A machine-learned model estimated all of the following values to approximate the stated functional; they are not calculations or measurements. Some random noise has been added.

System: Nb on the Ge sublattice paired with substitutional Sb on the Ge site at nearest-neighbour distance in SiGe, ordered as zinc blende (the real alloy is random); functional: ML-estimated HSE06; association energy (energy released on pairing, with all species neutral): 0.53 eV.
The ML-estimated HSE06 data give the capture energy (drop in energy on adding one neutral interstitial to the neutral cluster) for the defect in Si (Fd-3m) made by adding the Ta interstitial to the dopant-decorated vacancy In2V as 1.99 eV.
For interstitial Hf bound to the dopant-decorated vacancy B3V in Ge (remark: all defects neutral), the ML-estimated HSE06 incremental interstitial binding energy is about 5.63 eV.
Property: binding energy (separated minus paired, all defects neutral); system: the Mn_Si substitutional defect and a single O atom replacing Si on neighbouring sites in SiGe (F-43m); ML-estimated HSE06 value: 1.55 eV.
Property: binding energy of the added interstitial; system: the vacancy-centred N3V cluster in germanium with interstitial Mo attached (remark: all defects neutral); ML-estimated HSE06 value: 3.18 eV.
With exchange and correlation described by ML-estimated HSE06, the pair binding energy for the 1NN complex of one Pd atom in an interstitial position with the Sc_i defect in SiGe, ordered as zinc blende (the real alloy is random) (remark: all defects neutral) is 1.0 eV.
At the ML-estimated HSE06 level, the pair binding energy (neutral charge states, negative if unbound) for Ge (Fd-3m) with Br substituting for Ge sitting right next to a substitutional W atom is about 1.9 eV.
The ML-estimated HSE06 neutral binding energy (referenced to the two isolated neutral defects, positive if pairing is favoured) for Na substituting for Ge directly beside Ca on a host lattice site in Ge is 2.92 eV.
With exchange and correlation described by ML-estimated HSE06, the pairwise binding energy for a defect pair in silicon with Cu at an interstitial site next to the In_Si substitutional defect (remark: all defects neutral) is 1.7 eV.
We report the ML-estimated HSE06 defect-pair binding energy for substitutional vanadium directly beside the Ba_Ge substitutional defect in germanium (remark: all defects neutral) as 2.38 eV.
